Surrogate-model predictions for materials that may not exist

We ran ML-r2SCAN meta-GGA on a dilute Rh solute in Ni [Fm-3m] and found that its solution energy relative to the elemental solute is 0.2 eV. We ran ML-r²SCAN+rVV10 on a dilute Mn solute in Te [R-3m] and found that its solution energy relative to the elemental solute is -0.8 eV. We ran ML-r²SCAN+rVV10 on a single calcium impurity atom in antimony [R-3m] and found that its solution energy relative to the elemental solute is -1.1 eV. When a single antimony impurity atom in carbon [P6_3/mmc] is calculated with ML-r²SCAN+rVV10, the solution energy relative to the elemental solute is 7.3 eV.